Estimates, from a fitted model

Table. ML-estimated rigidity modulus [gigapascals].
CdTiDy = 33.5
Eu<sub>0.04</sub>Zn<sub>0.96</sub>S = 30.8
Hf<sub>2</sub>La = 27.2
SbF5 (P63/mmc) = 13.4
LiCaCl3 = 14.3
V<sub>2</sub>SiC = 126
CaCo0.369Ni1.3354Pd0.2356P2 = 66
Ga2H8C2S4N8O7 = 10.3
In<sub>3</sub>Mo<sub>5</sub> (I4/mcm) = 73
Y<sub>2</sub>Ge<sub>2</sub>Mg = 58
Si<sub>0.43</sub>Ge<sub>0.57</sub>Ti = 86
GaY<sub>2</sub>C = 51
F = 3.52
NbZr<sub>1.9</sub>Ho<sub>0.1</sub> (Fd-3m) = 25.0
Er<sub>2</sub>Ni<sub>1.78</sub>In<sub>0.9</sub>Ag<sub>0.1</sub> = 39.3
SbCrF<sub>8</sub> = 19.5